Values estimated by a neural network for materials that may not exist.

[ML-r2SCAN] Zr₂Rh₉In (space group Cmmm, No. 65): plasma frequency ωp = 4.41 eV
[ML-r2SCAN] BaPd₁₂Si₆ (space group R3̄m, No. 166): bulk elastic modulus = 137 GPa
[ML-r2SCAN+rVV10] melt-quenched amorphous Ga₆Sb₁₆Te₁₈Se₆₀ (remark: a learned potential made the glass): formation energy = -0.11 eV per atom
[ML-r2SCAN] Tb₂PtPd₆Al₉ (space group P6/mmm, No. 191): unscreened plasma frequency ωp from the r²SCAN functional = 4.57 eV
[ML-r2SCAN] Cd in Au at 600 K: grain boundary segregation free energy = -0.23 eV
[ML-PBEsol] Ti₂CrMg₅ (space group P4/mmm, No. 123): estimated energy gap = 0.00 eV
[ML-r2SCAN with hybrid band edges] amorphous BAlO₃ gate dielectric on ML MoS₂ (remark: a learned potential made the glass; this method failed a lab check): ΔEc (BAlO₃ relative to MoS₂) = 2.84 eV
[ML-r2SCAN] IrGe (space group Cmcm, No. 63), (010) slab: E_vac − EF = 4.84 eV
[ML-r2SCAN+U] Zn₂MnNpO₆ (space group R3̄, No. 148): effective mass of electrons = 2.61 m0
[ML-r2SCAN+rVV10 with HSE06 band edges] TaOF₃ (space group Cmcm, No. 63), native O interstitial, in the growth that favours it most (remark: further charges may be stable): midgap formation energy = 2.84 eV
[ML-r2SCAN] amorphous ZrO₂–crystalline MoAgN₂ interface, with 7 O/nm² at the interface (remark: a learned potential made the glass): unrelaxed W_sep = 3.08 J/m2
[ML-r2SCAN+rVV10] Im-3m Fe(111) on I4/mmm Bi2O2Se(112) (remark: this method failed a lab check): work per unit area to separate the interface into two free surfaces = 2.12 J/m2
[ML-r2SCAN] La₅GaAl₂ (space group I4/mcm, No. 140), (110) slab: surface energy per unit area = 0.90 J/m2
[ML-r2SCAN+rVV10] cubic Pt(111) grown on tetragonal Ba₂ZrO₄(110) (remark: this method failed a lab check): work per unit area to separate the interface into two free surfaces = 1.49 J/m2
[ML-r2SCAN] amorphous HfO₂–largely disordered Zr₃Ti interface, with 7 O/nm² at the interface (remark: a learned potential made the glass; this method failed a lab check): effective work function = 3.55 eV
[ML-r2SCAN+rVV10 with HSE06 band edges] tetragonal Pt₂Si(100) on top of monoclinic BiSe₂(101̄) (remark: this method failed a lab check): φBn = 0.48 eV
[ML-r2SCAN] VO(PO4) (space group P2): hole effective mass mh* = 3.7 m0
[ML-r2SCAN] Rb₄HfZnBi₂Te₂ (space group P4₂/m, No. 84): bulk elastic modulus = 14.3 GPa
[ML-r2SCAN] Ni₂GaSn₂ (space group C2/m, No. 12): plasma frequency ωp = 5.02 eV
[ML-r2SCAN+rVV10 with HSE06 band edges] cubic ZrRh₃(111) on top of monoclinic ScNbO₄(111̄) (remark: this method failed a lab check): φBn = 1.25 eV
[ML-r2SCAN] amorphous HfO₂–crystalline Ag₃Ti interface (remark: a learned potential made the glass; this method failed a lab check): effective work function = 3.89 eV
[ML-r2SCAN] melt-quenched amorphous Co₆₂Ta₂₁W₇N₁₀ (remark: a learned potential made the glass): mass per unit volume = 12.23 g/cm^3
[ML-HSE06 + SOC] CdS0.75Te0.25/MgSe0.75Te0.25 on Zn0.25Cd0.75Se(001) (remark: this method failed a lab check): barrier height for electrons going from CdS₀.₇₅Te₀.₂₅ to MgSe₀.₇₅Te₀.₂₅ = 1.17 eV
[ML-r2SCAN] W₇C₂ (space group P4̄m2, No. 115): estimated energy gap = 0.00 eV
[ML-r2SCAN] Bi₃Fe₅O₁₂ (space group C2, No. 5): static εr = 28.1
[ML-r2SCAN] amorphous Si76B17Al7 oxynitride with 39% N (remark: a learned potential made the glass): static dielectric constant = 5.45
[ML-RPBE] WC (space group I4̄m2, No. 119), (101) slab: adsorption energy of atomic hydrogen at the GGA-RPBE level = -0.89 eV
[ML-r2SCANh] Cu₅Ta₂O₁₀ (space group Cmc2₁, No. 36): ε∞ = 4.64
[an ML model of a learned potential] amorphous As72Sc28 oxide: density (d) = 3.62 g/cm^3
[ML-r2SCAN] Fe₃₁Si₁₂ (space group P321, No. 150), pair of Si_Fe and Fe_Si antisite defects, charge: 0: E_f (close antisite pair) = 0.10 eV
[ML-r2SCAN+rVV10] amorphous Hf74Al19Ti7 oxide (remark: a learned potential made the glass): modulus of elasticity = 150 GPa
[ML-r2SCAN with HSE06 band edges] Ru/c-BN(110) interface (remark: this method failed a lab check): φBn = 3.19 eV